crystal; space group; case; theory; remark; result
Al0.1875Ga0.8125Sb/In0.1875Al0.125Ga0.6875Sb heterojunction, coherently strained to (001)-oriented In0.125Al0.875Sb; -; -; ML-HSE06 + spin-orbit coupling; this method failed a lab check; valence band offset E_v(Al0.1875Ga0.8125Sb) − E_v(In0.1875Al0.125Ga0.6875Sb) 0.01 eV
Ni16TlGe15; Pm, No. 6; -; ML-PBEsol; -; compression modulus 146 GPa
film of PdCoO2 on zinc oxide (10-10); -; -; ML-r²SCAN with HSE06 band edges; this method failed a lab check; electron injection barrier 1.22 eV
amorphous Co83Te17 oxide; -; -; ML-r²SCAN+rVV10; a learned potential made the glass; modulus of elasticity in tension 86 GPa
Nd2GeSe; C2/c; -; ML-HSE06; 4f levels left out; predicted VBM–CBM gap 0.00 eV
CaMgSn2O6; P63mc, No. 186; -; ML-r2SCAN; -; effective mass of electrons 0.35 m0
NiSnTe3; P-1; (011) surface; ML-r²SCAN+rVV10; -; surface formation energy 0.26 J/m^2
amorphous Se-Ge-Ga-S (23 at.% Ge, 23 at.% Ga and 16 at.% S, balance Se); -; -; ML-r²SCAN+D3; a learned potential made the glass; energy of formation -0.39 eV per atom
Cs5Rb3Cl8; R-3m, No. 166; -; ML-r²SCAN+rVV10; -; E_form -2.29 eV per atom
In0.9375Ga0.0625As/indium antimonide heterojunction, coherently strained to (001)-oriented In0.375Al0.625Sb; -; -; ML-HSE06 + spin-orbit coupling; this method failed a lab check; conduction band offset E_c(InSb) − E_c(In0.9375Ga0.0625As) 0.76 eV
FrYV2O8; P-3, No. 147; -; ML-HSE06; -; predicted VBM–CBM gap 4.15 eV
KGe2(AsO4)3 (40-41); R-3, No. 148; -; ML-PBEsol; -; VBM depth below vacuum 7.36 eV